Surrogate-model predictions

Task: estimate the ML-estimated r2SCAN+rVV10 result for V5Si3(100) grown on MgTa2O6(100) (remark: this method failed a lab check: work of separation).
Answer: W_sep 2.16 J m-2

Task: estimate the ML-estimated r2SCAN+rVV10 result for CoGe(100) grown on FeAl6(001).
Answer: W_sep 3 J m-2

Task: estimate the ML-estimated r2SCAN+rVV10 result for RbSmO2(0001) grown on hexagonal MoS2(0001).
Answer: W_sep 0.32 J m-2

Q: What does ML-estimated r2SCAN+rVV10 give for NiAs(10-10) grown on TmNiSb(110) (remark: this method failed a lab check: work of separation)?
A: The W_sep is 1.92 J m-2.

Q: What does ML-estimated r2SCAN+rVV10 give for a La(111) coating on brookite-structured TiO2(110) (remark: this method failed a lab check: a work of adhesion's change between two substrates)?
A: The W_sep is 2.35 J m-2.

Task: estimate the ML-estimated r2SCAN+rVV10 result for Ho2O3(110) grown on rhombohedral LaAlO3(10-14).
Answer: W_sep 1.91 J m-2

Q: What does ML-estimated r2SCAN+rVV10 give for Sn(100) grown on V8N(110)?
A: The W_sep is 3.32 J m-2.

Q: What does ML-estimated r2SCAN+rVV10 give for BP(110) grown on PtP2(110)?
A: The W_sep is 2.56 J m-2.

Q: What does ML-estimated r2SCAN+rVV10 give for a Co(0001) coating on IrO2(100) (remark: this method has passed no lab check, and failed one on pairs that react)?
A: The W_sep is 3.2 J m-2.

Q: What does ML-estimated r2SCAN+rVV10 give for Ta3AlC2(0001) grown on K2Se(110) (remark: this method failed a lab check: work of separation)?
A: The W_sep is 1.19 J m-2.

Task: estimate the ML-estimated r2SCAN+rVV10 result for Hf2Si(211) grown on Ti(10-11).
Answer: W_sep 4.11 J m-2

Q: What does ML-estimated r2SCAN+rVV10 give for NbRh3(100) grown on ferroelectric orthorhombic ZrO2(100) (remark: this method failed a lab check: work of separation)?
A: The W_sep is 2.27 J m-2.

Task: estimate the ML-estimated r2SCAN+rVV10 result for YH2(111) grown on LaRh2(111).
Answer: W_sep 1.75 J m-2

Task: estimate the ML-estimated r2SCAN+rVV10 result for Pm-3m FeRh(100) on P63/mmc MoSe2(0001) (remark: this method failed a lab check: work of separation).
Answer: W_sep 1.68 J m-2

Task: estimate the ML-estimated r2SCAN+rVV10 result for P63/mmc ScTe(10-13) on Fm-3m Pt(110).
Answer: W_sep 4.22 J m-2

Task: estimate the ML-estimated r2SCAN+rVV10 result for Pnma TiSi(001) on R-3m SrNiF6(10-10) (remark: this method failed a lab check: work of separation).
Answer: W_sep 2.98 J m-2

Q: What does ML-estimated r2SCAN+rVV10 give for Cr5B3(112) grown on NdGa2(10-11)?
A: The W_sep is 3.54 J m-2.

Task: estimate the ML-estimated r2SCAN+rVV10 result for NdSe(100) grown on TiSi2(001) [Cmcm].
Answer: W_sep 1.53 J m-2

Q: What does ML-estimated r2SCAN+rVV10 give for Fm-3m Cu(111) on Amm2 BaTiO3(010) (remark: this method failed a lab check: work of separation)?
A: The W_sep is 1 J m-2.

Task: estimate the ML-estimated r2SCAN+rVV10 result for HfRu(100) grown on VN(100).
Answer: W_sep 3.68 J m-2

Task: estimate the ML-estimated r2SCAN+rVV10 result for Cu3Ge(001) grown on SrZn2P2(0001) (remark: this method failed a lab check: work of separation).
Answer: W_sep 1.31 J m-2

Q: What does ML-estimated r2SCAN+rVV10 give for P63/mmc CaIn2P2(0001) on C2/m As2Te3(001)?
A: The W_sep is 0.99 J m-2.

Q: What does ML-estimated r2SCAN+rVV10 give for CaAg(001) grown on Nb(110)?
A: The W_sep is 2.01 J m-2.

Task: estimate the ML-estimated r2SCAN+rVV10 result for TiRe(100) grown on Ni3Sn4(20-1).
Answer: W_sep 3.87 J m-2

Q: What does ML-estimated r2SCAN+rVV10 give for Si2N2O(100) grown on K3P(0001)?
A: The W_sep is 1.55 J m-2.

Task: estimate the ML-estimated r2SCAN+rVV10 result for Fm-3m Pt(111) on Fm-3m LaH2(111).
Answer: W_sep 3.66 J m-2

Q: What does ML-estimated r2SCAN+rVV10 give for AuSn(0001) grown on CoSi(100)?
A: The W_sep is 2.35 J m-2.

Task: estimate the ML-estimated r2SCAN+rVV10 result for P63/mmc Dy(10-10) on Fm-3m MgS(100) (remark: this method failed a lab check: work of separation).
Answer: W_sep 1.03 J m-2

Task: estimate the ML-estimated r2SCAN+rVV10 result for Ac(110) grown on CaTiO3(010) (remark: this method failed a lab check: work of separation).
Answer: W_sep 1.91 J m-2

Q: What does ML-estimated r2SCAN+rVV10 give for RbI(110) grown on CaMoO4(112)?
A: The W_sep is 0.51 J m-2.

Q: What does ML-estimated r2SCAN+rVV10 give for TiAl3(101) grown on LaPb3(110)?
A: The W_sep is 1.94 J m-2.

Task: estimate the ML-estimated r2SCAN+rVV10 result for Fd-3m ScNi2(110) on Im-3m Nb(110).
Answer: W_sep 4.27 J m-2